Surrogate-model predictions

Crystal	Theory	Remark	Ideal work of separation (W_sep) [J m-2]
Pm-3m LiTl(110) on I4/mmm MoSi2(101)	ML-r2SCAN+rVV10	-	1.71
matlockite-type CaHBr (001) on rhombohedral NaInS₂ (101̄4)	ML-r2SCAN+rVV10	-	0.42
hexagonal TaSi₂ (101̄0) on tetragonal Mn₂Au (103)	ML-r2SCAN+rVV10	-	2.88
Fm-3m CoSi2(111) on P63/mmc CuScO2(10-10)	ML-r2SCAN+rVV10	this method failed a lab check: work of separation	1.13
body-centered cubic Li (100) on cubic HfO₂ (110)	ML-r2SCAN+rVV10	this method failed a lab check: work of separation	1.62
P21/c Pd7Se2(001) on Pm-3m LaZn(100)	ML-r2SCAN+rVV10	-	3.69
Pm-3m TbZn(100) on Pbcn W2C(010)	ML-r2SCAN+rVV10	-	4.16
cubic HoTe (100) on tetragonal Mo₅Si₃ (100)	ML-r2SCAN+rVV10	-	2.23